ML-r2SCAN meta-GGA gives SrVInSi₂O₉ (No. 1) a splitting of the top two valence bands of 0.076 eV.

ML-r2SCAN+rVV10 gives PbSnH₂Cl₈ (No. 12) a splitting of the top two valence bands of 0.251 eV.

ML-r2SCAN meta-GGA predicts that Na₈PbO₆ (No. 148) has a splitting of the top two valence bands of 0.002 eV.

ML-r2SCAN+rVV10 predicts that Ag₄SeSO₄F₄ (No. 13) has a splitting of the top two valence bands of 0.004 eV.

ML-r2SCAN+rVV10 gives B₂₈H₂₀Br₆N₄ (No. 2) a splitting of the top two valence bands of 0.016 eV.

ML-r2SCAN+rVV10 predicts that C10H11LaO4 (P-1) has a splitting of the top two valence bands of 0.042 eV.

ML-r2SCAN meta-GGA predicts that GaTa₃(PO₄)₆ (No. 146) has a splitting of the top two valence bands of 0.001 eV.

ML-r2SCAN+rVV10 gives C₂S₂I₂ (No. 148) a splitting of the top two valence bands of 0.016 eV.

ML-r2SCAN meta-GGA gives Na₂CeF₆ (No. 150) a splitting of the top two valence bands of 0.001 eV.

ML-r2SCAN+rVV10 gives Sr₃Li₄Hg₂Br₁₄ (No. 9) a splitting of the top two valence bands of 0.002 eV.

ML-r2SCAN meta-GGA predicts that Pd₆PS₅Br (No. 161) has a splitting of the top two valence bands of 0.005 eV.

ML-r2SCAN+rVV10 gives SnInAlTeSe₃ (No. 1) a splitting of the top two valence bands of 0.448 eV.

ML-r2SCAN meta-GGA predicts that LaSc₃Te₂O₁₂ (No. 150) has a splitting of the top two valence bands of 0.005 eV.

ML-r2SCAN+rVV10 predicts that RuSF₂ (No. 29) has a splitting of the top two valence bands of 0.000 eV.

ML-r2SCAN+rVV10 gives C20H20S4Sn (I-4) a splitting of the top two valence bands of 0.003 eV.

ML-r2SCAN+rVV10 predicts that C₁₃H₁₆FNaO (No. 4) has a splitting of the top two valence bands of 0.001 eV.